# Properties predicted by machine learning for materials that may not exist (not calculations)

Formula	Space group	System	Theory	Remark	Result
MnV3O9	C2/c	-	ML-GGA-PBEsol	-	static permittivity 10
monolayer PtS2 on Ni(100)	-	-	ML-r2SCAN+rVV10	-	unrelaxed work of separation 2.1 J/m²
TiMo7	Im-3m	(100) surface	ML-r²SCAN	-	surface energy 3.3 J/m²
amorphous Hf47Zr45La8 oxide	-	-	ML-r2SCAN+rVV10	a learned potential made the glass	density 7.4 g/cm³
Ba$_{2}$Ge	Pnma, no. 62	Zn-for-Ge substitution, at the chemical potential limit most favorable to the defect	ML-r2SCAN with HSE06 band edges	further charges may be stable	formation energy with Fermi level in mid gap 0.4 eV
K$_{3}$La$_{3}$Y$_{6}$V$_{12}$O$_{44}$	P$\bar{1}$, no. 2	-	ML-HSE	-	electronic permittivity 3.6
Ba$_{2}$GeBi$_{5}$	I4mm, no. 107	neutral Ba vacancy, barium chemical potential at its upper limit	ML-r2SCAN+rVV10	-	defect formation energy 3.5 eV
hexagonal Ti(0001)/AlSe(0001) [P6$_{3}$/mmc] stack	-	-	ML-r2SCAN+rVV10 with HSE06 band edges	this method failed a lab check	electron barrier 1.1 eV
Ta6Sn3PbW2O24	I-42m	F on O's site, in the growth that favours it most	ML-r2SCAN with HSE06 band edges	further charges may be stable	formation energy with Fermi level in mid gap 0.2 eV
interface of In$_{0.1875}$Al$_{0.8125}$As$_{0.3125}$P$_{0.6875}$ with AlAs$_{0.0625}$Sb$_{0.9375}$, (001) orientation, at the in-plane lattice constant of In$_{0.875}$Al$_{0.125}$As	-	-	ML-HSE06+SOC	this method failed a lab check	electron barrier from the first layer into the second 0.7 eV
RaSr2Ga2Sn2Ge2O14	Pmm2	-	ML-HSE	-	estimated band gap 3.4 eV
Zr$_{15}$Zn$_{2}$CdGa$_{2}$O$_{36}$	P2$_{1}$, no. 4	-	ML-PBE0	without LO-TO splitting	top optical phonon 780 cm⁻¹
K$_{6}$Ce$_{2}$Sc$_{3}$BiS$_{12}$	C2, no. 5	-	ML-r2SCAN+rVV10	-	energy of formation -1.9 eV per atom
melt-quenched amorphous (La$_{2}$O$_{3}$)$_{0.527}$(TiO$_{2}$)$_{0.275}$(ZrO$_{2}$)$_{0.198}$	-	-	ML-r2SCAN+rVV10	a learned potential made the glass	Young's modulus 90 GPa
fcc gold	-	tin dissolved at low concentration	ML-r²SCAN	-	heat of solution from its element 0.1 eV
BaS2	C2/c	As on S's site	ML-r2SCAN+rVV10 with HSE06 band edges	further charges may be stable	transition level above valence band (+1/0) 0.6 eV
1L-WS$_{2}$ contacted by NbSe$_{2}$	-	-	ML-r2SCAN+rVV10	-	unrelaxed work of separation 0.3 J/m²
Ba$_{4}$GeI$_{4}$	C2/m, no. 12	-	ML-r2SCAN+rVV10	-	mean electron mass 0.5 electron masses
Ba$_{2}$AlO$_{3}$Cl	P4/nmm, no. 129	-	ML-r²SCAN	-	hole mass 1.6 m_e
Ba3Gd2IrO9	P-3m1	-	ML-r²SCAN	-	static permittivity 31
MgB$_{2}$C$_{2}$	Pnnm, no. 58	(0 1 1) surface plane, from the bulk band edges	ML-r²SCAN	-	ionization potential 3.9 eV
a-SiO$_{2}$/a-HfO$_{2}$ interface with Bi–P oxide interlayer (cation ratio 75:25)	-	-	ML-r²SCAN	a learned potential made the glass; this method failed a lab check; the HfO2 is largely crystalline	threshold shift -0.71 V
interface of Ba$_{0.5}$Pb$_{0.5}$Ti$_{0.5}$Ge$_{0.5}$O$_{3}$ with KTa$_{0.25}$Nb$_{0.75}$O$_{3}$, (001) orientation, at the in-plane lattice constant of BaSnO$_{3}$	-	-	an ML model of a dielectric-dependent hybrid+SOC	this method failed a lab check	hole barrier from the first layer into the second 0.4 eV
LaRh$_{3}$/GaP(001) interface	-	-	ML-r2SCAN with HSE06 band edges	this method failed a lab check	electron barrier 1.2 eV
melt-quenched amorphous As$_{36}$Te$_{18}$Se$_{28}$S$_{18}$	-	-	ML-r2SCAN+D3	a learned potential made the glass	estimated gap without tail states 1.5 eV
Sb(0001) on top of CaWO$_{4}$(112) (scheelite type)	-	-	ML-r2SCAN+rVV10	this method failed a lab check	work of separation 0.3 J/m²
Pd$_{6}$Ag$_{5}$Zn	Cmmm, no. 65	Pd vacancy diffusion, path: the easiest	ML-r2SCAN on a learned potential's paths	-	migration barrier 1.1 eV
CaTa$_{7}$Ti$_{6}$O$_{24}$	P1, no. 1	-	ML-r²SCAN	-	mean electron mass 9 electron masses
Ag$_{2}$Cu$_{2}$SO$_{6}$	C2/m, no. 12	(1 1 0) surface plane, from the bulk band edges	ML-r²SCAN	-	ionization potential 5.5 eV
CsAl$_{3}$CNO$_{4}$	P1, no. 1	(1 0 $\bar{1}$) surface plane, from the bulk band edges	ML-HSE	-	ionization potential 5.6 eV
aluminum vanadate	Pc, no. 7	-	ML-r²SCAN	-	static permittivity 4.6
CoAl(110) on top of LaScO$_{3}$(100) (orthorhombic perovskite type)	-	-	ML-r2SCAN+rVV10 with HSE06 band edges	-	electron barrier 2.3 eV